CsFeInCl$_{6}$ in Cc; ML-r2SCAN+U+rVV10; valence-band hole effective mass 28.0 m0
ZrGe/CdSe(0001) stack; ML-r2SCAN meta-GGA; energy per unit interface area -0.30 J/m^2
bilayer PNbSe4; ML-r2SCAN+rVV10 (remark: this method failed a lab check); work of adhesion 0.291 J/m^2
In0.125Ga0.875As/AlAs0.8125Sb0.1875 on AlAs0.8125P0.1875(001); ML-HSE06 with spin–orbit coupling (remark: this method failed a lab check); conduction band lineup (second layer measured from the first layer) 0.10 eV